(110) CsScS2 surface [C2/c, monoclinic] / ML-r²SCAN / surface energy γ 0.2 J m-2
(13-1) NaCu3Hf2O6 surface [C2/m, monoclinic] / ML-r²SCAN / surface energy γ 0.9 J m-2
SrInPTe [P63mc], (10-10) surface / ML-r2SCAN+rVV10 / surface energy γ 0.6 J m-2
Sn4S3O [Cc], (110) surface / ML-r²SCAN / surface energy γ 0.2 J m-2
(201) Ta2V2C3 surface [C2/m, monoclinic] / ML-r²SCAN / surface energy γ 2.5 J m-2
(010) La2CoN surface [Immm, orthorhombic] / ML-r²SCAN / surface energy γ 0.7 J m-2
(100) NbVMoO6 surface [C2/c, monoclinic] / ML-r²SCAN / surface energy γ 1.2 J m-2
(011) ScFe7Co7Pt surface [C2221, orthorhombic] / ML-r²SCAN / surface energy γ 2.3 J m-2
(001) NiPt3Sb8 surface [P2/m, monoclinic] / ML-r2SCAN+rVV10 / surface energy γ 1.1 J m-2
(21-30) CaGa9As3P8 surface [P63mc, hexagonal] / ML-r²SCAN / surface energy γ 0.8 J m-2
(001) IrCuAu surface [P4/nmm, tetragonal] / ML-r²SCAN / surface energy γ 0.9 J m-2
(110) LiHgVS4 surface [I-4, tetragonal] / ML-r2SCAN+rVV10 / surface energy γ 0.4 J m-2
(110) Y3RuCu surface [Pmmn, orthorhombic] / ML-r²SCAN / surface energy γ 1.1 J m-2
ScGeGa2 [Cmcm], (010) surface / ML-r²SCAN / surface energy γ 0.9 J m-2
(10-1) K4Sn2Bi5 surface [P2/m, monoclinic] / ML-r2SCAN+rVV10 / surface energy γ 0.3 J m-2
Ca5MoN5 [Pbcm], (010) surface / ML-r²SCAN / surface energy γ 0.9 J m-2
(110) RbTlZnSiTe4 surface [C2/c, monoclinic] / ML-r²SCAN / surface energy γ 0.1 J m-2
BiTe3 [P1], (011) surface / ML-r2SCAN+rVV10 / surface energy γ 0.3 J m-2
(01-1) ordered CsCd1.5Hg0.5Ag3Sn2Se8 surface [P-1, triclinic] / ML-r²SCAN / surface energy γ 0.2 J m-2
(101) Al5P3Se3 surface [Cc, monoclinic] / ML-r²SCAN / surface energy γ 0.8 J m-2
(213) ZrHf12As surface [I4/mmm, tetragonal] / ML-r²SCAN / surface energy γ 1.9 J m-2
Er3CrS6 [Pnnm], (011) surface / ML-r2SCAN+rVV10 / surface energy γ 1.0 J m-2
(010) Hf2S3 surface [C2/m, monoclinic] / ML-r²SCAN / surface energy γ 0.7 J m-2
(023) Ta2NiRhBe2 surface [Cmcm, orthorhombic] / ML-r²SCAN / surface energy γ 2.7 J m-2